compound, functional, remark, n-type SBH [eV]
TaS2/1L α-In2Se3 (octahedral In down), ML-r2SCAN+rVV10 with HSE06 band edges, this method failed a lab check, 0.65
Mo(111)/1L Bi2Se3, ML-r2SCAN+rVV10 with HSE06 band edges, this method failed a lab check, -0.56